Surrogate-model predictions

ML-r2SCAN+rVV10 gives cubic CoAl(110)/cubic ScSb(100) a work of separation of 2.1 J m-2.
ML-r2SCAN+rVV10 predicts that tetragonal Y₂BiO₂(001)/cubic CdF₂(110) (remark: this method failed a lab check: work of separation) has a work of separation of 2.58 J m-2.
ML-r2SCAN+rVV10 gives cubic ZrIr₃(111)/ε-ZnO₂H₂(010) (remark: this method failed a lab check: work of separation) a work of separation of 1.82 J m-2.
ML-r2SCAN+rVV10 predicts that orthorhombic PtSi(100)/antiperovskite Ti₃InN(100) has a work of separation of 3.36 J m-2.
ML-r2SCAN+rVV10 predicts that cubic Pd₁₃Te₃(100)/rock-salt ThP(100) has a work of separation of 2.78 J m-2.
ML-r2SCAN+rVV10 predicts that P4/nmm BiOBr(001) on Fm-3m LiCl(100) has a work of separation of 0.18 J m-2.
ML-r2SCAN+rVV10 gives cubic TiW(111) [bcc (111)]/hexagonal Mo₂GaC(0001) a work of separation of 5.1 J m-2.
ML-r2SCAN+rVV10 predicts that Fm-3m Co2MnSi(110) on Im-3m Nb(100) has a work of separation of 4.1 J m-2.
ML-r2SCAN+rVV10 predicts that tetragonal NbPd₃(001)/hexagonal Ta₂GaC(0001) has a work of separation of 5.49 J m-2.
ML-r2SCAN+rVV10 gives I4/mcm Hf2Si(101) on Pbam Ru5Si3(010) a work of separation of 4.48 J m-2.
ML-r2SCAN+rVV10 gives cubic ScAl₃(100)/tetragonal ZnGeAs₂(100) (remark: this method failed a lab check: work of separation) a work of separation of 1.76 J m-2.
ML-r2SCAN+rVV10 gives cubic Cu₃TaSe₄(100)/tetragonal CaHCl(001) a work of separation of 0.5 J m-2.